Surrogate-model predictions for materials that may not exist (not first-principles results):

an ML model of the study of a defect (r2SCAN, against HSE06's band edges) run on GeO₁₆Ti₇ (space group Immm), Zn interstitial defect (Znᵢ) (remark: further charges may be stable) finished: E_f(defect) at EF = (EV + EC)/2 for the most favorable chemical potentials = -0.83 eV
ML-r2SCAN+rVV10 with HSE06 band edges run on Ba₃BrInSe₄ (space group I4/mcm), H interstitial defect (Hᵢ), at the defect's most favorable μ limit (remark: further charges may be stable) finished: defect formation energy with EF halfway between the VBM and CBM = 1.63 eV